Calculated results with some random noise added

monoclinic ZrO2, La-on-Zr substitution and the La_Zr substitutional defect on neighbouring sites
functional: approximate HSE06
remark: the host may rearrange around La_Zr–La_Zr(+2); the host may rearrange around La_Zr–La_Zr(0)
+2/0 ionization level above the VBM: 0.45 eV

α-Al2O3, Y at a site normally held by Al directly beside Y occupying one Al site
functional: approximate HSE06
complex binding energy with E_F at the conduction band's bottom: 0.39 eV

beta-Ga2O3, N_O-Ti_Ga complex
functional: approximate HSE06
remark: N_O–Ti_Ga(+4) may not be converged
binding energy (positive if they attract) (N_O(+3) + Ti_Ga(+1) → N_O–Ti_Ga(+4)): -1.65 eV

4H-SiC, complex formed by vanadium on the silicon site and fluorine on the carbon site
functional: approximate HSE06
Eb (energy cost of separating the pair) for neutral pair from neutral constituents: 3.17 eV

monoclinic HfO2, F on O's site next to Sc on Hf's site
functional: approximate HSE06
E(+1/0) − E_VBM: 0.43 eV

SiO2 [P3221], interstitial He atom in charge state 0, α-quartz
functional: approximate HSE06
hopping barrier for long-range diffusion (along [0 0 1]): 0.54 eV

cubic BN, oxygen atom occupying a nitrogen site paired with a V_B vacancy
functional: approximate HSE06
remark: v_B(-3) may not be converged
charge-conserving binding energy for O_N(+1) + v_B(-3) → O_N–v_B(-2): 4.49 eV

HfZrO4 [Pc], Al occupying one Zr site with W at a site normally held by Hf as its nearest neighbour, an ordered alloy
functional: approximate HSE06
transition level above valence band (-2/-3): 5.47 eV

Si, Co(i)^+1, diamond-cubic, unpaired electrons: 2
functional: approximate r2SCAN
long-range migration barrier (in all three dimensions): 0.32 eV

bixbyite Y2O3, Hf_Y-Si_Y pair
functional: approximate HSE06
transition level below conduction band (-1/-2): -0.37 eV

wurtzite GaN, S on N's site next to Sn on Ga's site
functional: approximate HSE06
charge-conserving binding energy for S_N(+1) + Sn_Ga(+1) + e⁻ → S_N–Sn_Ga(+1): -0.99 eV

anatase TiO2 [I41/amd], F_O substitutional defect and Mg on the Ti sublattice side by side
functional: approximate HSE06
remark: the host may rearrange around F_O–Mg_Ti(+1)
thermodynamic charge transition level (+1/-1) from the valence band: 0.67 eV